Throughout this document, values are a machine-learned model's estimates of what the named functional would produce, not calculations or measurements. Some random noise has been added.

Entry for Ge containing an extra F atom between lattice sites attached to the dopant-decorated vacancy GaV: estimated HSE06 neutral-interstitial binding energy = 1.7 eV.
At the estimated HSE06 level, the neutral-pair binding energy (positive when the pair is more stable than its separate neutral parts) for the V_Ga defect directly beside Ti on the Ga sublattice in InGaAs2 is about 0.9 eV.
The estimated HSE06 data give the pair binding energy (energy of the isolated neutral defects minus that of the neutral pair) for Si substituting for O next to a vacancy on the O sublattice in SrTiO3 (I4/mcm) as 2.4 eV.
With estimated HSE06, the pair stabilization energy (energy saved by combining two neutral defects into a neutral complex) for Re substituting for Mo immediately neighbouring an extra vanadium atom on the monolayer in monolayer MoSe2 is 1.8 eV.
Evaluating the binding energy (neutral pair relative to its separate neutral parts, positive if bound) for the C-on-Mo substitution directly beside a single Au adatom in monolayer MoTe2 with estimated HSE06 gives 2.2 eV.
According to estimated r2SCAN, the interface segregation energy for substitutional Mg in the interfacial region of amorphous Ta0.9Nb0.1O2.5/Si(001) (remark: an idealized interface; a learned potential made the glass) equals about -2.0 eV.
The short answer is that the estimated HSE06 binding energy for the 1NN complex of the vanadium-on-Si substitution with the V_Si defect in SiO2 (remark: all defects neutral) is 4.8 eV.
At the estimated r2SCAN level, the relaxed work of separation (cost per unit area of detaching the film, with the impurity on the more favourable face) for a layer of Tl(0001) on a substrate of B-ended W2B(001) (CuAl2 structure) with 0.92 ML of H sandwiched between them (remark: not checked against measurements) is 0.6 J/m2.
Within estimated r2SCAN, the segregation energy (dopant energy at the best interface site minus that inside the semiconductor) for the P_Si substitutional defect placed at the Sb (arsenic type)-on-SiGe(001) interface (remark: an idealized interface) comes to -0.46 eV.
If you need the association energy (energy released on pairing, with all species neutral) for Ta at an interstitial site and interstitial Pd side by side in ZnTe, estimated HSE06 gives about 0.96 eV.
